Estimated by a model fitted to DFT

Within surrogate HSE06, As on Si's site next to Pd on Si's site in diamond cubic Si in Fd-3m (remark: shallow levels aren't counted) is found to have a position of the 0/-1 level above the VBM of 1.02 eV.
Within ML-predicted hybrid DFT (HSE06), Sn at the Ga position complexed with an interstitial vanadium atom in monoclinic Ga$_{2}$O$_{3}$ (remark: shallow levels aren't counted) is found to have a (4+/3+) transition level above the valence band of 1.65 eV.
One Se atom in place of a host Te atom immediately neighbouring a single Hf atom replacing Zn in zinc-blende ZnTe was studied in estimated HSE06 (remark: shallow levels aren't counted), where its +2/0 thermodynamic level (from VBM) equals 1.35 eV.
Within ML-predicted HSE06, the complex formed by a single vacancy and the vanadium interstitial in Ge (remark: shallow levels aren't counted) is found to have a (-1/-2) thermodynamic transition level above the valence band edge of 0.66 eV.
Within ML-estimated HSE06, a complex of Mo in place of one Hf atom and substitutional S on the O sublattice in m-HfO2 (remark: shallow levels aren't counted) is found to have a ε(+4/+2) − E_V of 1.43 eV.
Within ML-estimated HSE06, Te on N's site next to Zn on Ga's site in wurtzite GaN (remark: shallow levels aren't counted) is found to have a position of the +1/0 level above the VBM of 0.87 eV.
Within estimated HSE06, the 1NN complex of the Si_C substitutional defect with Mg occupying one Si site in 4H-SiC in P63mc (remark: shallow levels aren't counted) is found to have a location of ε(0/-1) above the valence band edge of 1.39 eV.
I on O's site next to a vacancy of Si in alpha-quartz SiO2 in P3221 was studied in surrogate HSE06 (remark: shallow levels aren't counted), where its +2/+1 level relative to the VBM equals 1.79 eV.